Provenance: each value below was estimated by a machine-learned model emulating the named method, and none was calculated or measured. Some random noise has been added.

Result for the 1NN complex of a single Fe atom replacing Ga with Te occupying one P site in GaP (F-43m), ML-estimated HSE06 level, neutral-pair binding energy: 0.8 eV.
The ML-estimated HSE06 value of the defect-pair binding energy for a single Ga atom replacing N and interstitial W side by side in Si2N2O (remark: all defects neutral) is 5.2 eV.
With ML-estimated HSE06, the neutral binding energy (referenced to the two isolated neutral defects, positive if pairing is favoured) for a complex of the Hf_i defect and a single Cr interstitial at nearest-neighbour separation in InP is 1.37 eV.
For the defect-pair binding energy for ZrO2 with substitutional Sb on the Zr site sitting right next to the Ni-on-Zr substitution (remark: all defects neutral), the ML-estimated HSE06 value is 4.12 eV.
Modelling one N atom in an interstitial position with one C atom in place of a host Te atom as its nearest neighbour in ZnTe (F-43m) with ML-estimated HSE06, one finds that the binding energy (energy released when two neutral defects form a neutral pair) is 3.5 eV.
The ML-estimated HSE06 pair binding energy (neutral charge states, negative if unbound) for hafnon, HfSiO4 with a single N interstitial sitting right next to the S interstitial is 2.8 eV.
Checked the ML-estimated HSE06 pair stabilization energy (energy saved by combining two neutral defects into a neutral complex) for substitutional Al on the Ga site and a single Mn interstitial in adjacent positions in the zinc-blende GaP lattice and got 0.54 eV.
Density functional theory with ML-estimated HSE06 puts the neutral binding energy (referenced to the two isolated neutral defects, positive if pairing is favoured) for substitutional Pd on the Ga site with the Ti_Ga substitutional defect as its nearest neighbour in wurtzite GaN at 1.0 eV.
In the case of interstitial Cu immediately neighbouring vanadium at an interstitial site in bulk 2H-MoS2, the neutral-pair binding energy from ML-estimated HSE06 is 0.4 eV.
Evaluating the binding energy for one C atom adsorbed on the sheet paired with an adsorbed Nb atom at nearest-neighbour distance in monolayer MoS2 (remark: all defects neutral) with ML-estimated HSE06 gives 2.0 eV.
The ML-estimated HSE06 number for the defect-pair binding energy (all species neutral, positive for attraction) of one Br atom in place of a host Te atom with Bi on the Te sublattice as its nearest neighbour in zinc-blende ZnTe is about 1.7 eV.
In ML-estimated HSE06, the pairing energy (isolated neutral defects minus neutral pair, positive if bound) associated with an added Pd atom on top of the layer directly beside C at a site normally held by Se in monolayer WSe2 is about 2.51 eV.
The ML-estimated HSE06 number for the binding energy of a complex of one Pd atom in an interstitial position and one Nb atom in place of a host La atom at nearest-neighbour separation in rhombohedral LaAlO3 (remark: all defects neutral) is 3.1 eV.
As for Ru at an interstitial site in the first coordination shell of a single Zn interstitial in InP, the neutral-pair binding energy with ML-estimated HSE06 comes out at 1.1 eV.
Using ML-estimated HSE06, we find that the pair binding energy (energy of the isolated neutral defects minus that of the neutral pair) for a defect pair in ZnTe (F-43m) with the As_Zn substitutional defect next to the Sc_Zn substitutional defect is 1.0 eV.
Property: binding energy; system: P on the O sublattice adjacent to a single Pd interstitial in bixbyite Sc2O3 (remark: all defects neutral); ML-estimated HSE06 value: 4.06 eV.
We consider interstitial Ru and the B_i defect in adjacent positions in the litharge-type SnO lattice, for which the ML-estimated HSE06 pair binding energy (neutral charge states, negative if unbound) is about 1.75 eV.
